{"compound": "I41md NbP(101) on P6/mmm YSi2(10-10), fit 3", "method": "ML-r²SCAN+rVV10", "shortest distance across the interface [Å]": 2.27}
{"compound": "P63/mmc Ti2InN(0001) on R-3m LaCuO2(01-12), fit 2", "method": "ML-r²SCAN+rVV10", "shortest distance across the interface [Å]": 1.95}